Estimates, from a fitted model

# ML-estimated highest zone-centre phonon frequency [cm-1]; ML-estimated Youngs modulus [GPa]; ML-estimated volume per atom [Å³]; ML-estimated modulus of compression [GPa]; ML-estimated energy of formation [eV/atom]
H2O2Sr = 3900 48 11.96 31.8 -2.0
F-43m AgIn5O8 = 650 130 13.39 157 -1.7
Au3PdRe2 = 200 210 15.80 222 0.13
Fe10KO23P3 = 1100 130 11.74 134 -2.0
C2/c I2O7 = 910 57 14.37 28.5 -0.15
As9Ca3Cs5GeMg6 = 320 46 29.3 29.4 -0.8
BiF6Li2Na = 510 63 12.43 44.7 -2.8
MgRu0.1Mo1.9O7 = 990 51 15.65 30.8 -2.2
C2/m Eu0.7Sr1.3V0.97Te0.89O6 = 830 100 14.53 80 -2.7
MgSeO4 (magnesium selenate) = 980 110 12.03 62 -1.7
Cl4DyIO15 = 1100 32 15.10 24.7 -0.54
Eu4BTe6H3O27 = 1400 100 12.42 95 -1.9
P4/n RbIn(NH2)4 = 3300 37 11.12 24.6 -0.28
LiN2V = 900 130 11.04 87 -0.9
Nb3.68Ge0.32 = 250 150 17.83 181 -0.12
I41/a Li5YTe4O16 = 800 150 11.04 107 -1.9
F9Rb3Sb2 = 530 26 18.81 18.4 -2.7
Fd-3m Tb2Pb2O7 = 670 190 13.72 166 -2.3
I-43d Sb4Se3Zr3 = 230 120 23.1 85 -1.0
Ni5Se15Sr6 = 250 50 23.1 46.4 -1.1
H8C2.94Ba0.06N2O = 3300 18 9.02 11.5 -0.31
La2O4Sr = 550 120 16.68 91 -3.5
Y0.9Gd0.1 = 150 60 32.7 40.9 -0.09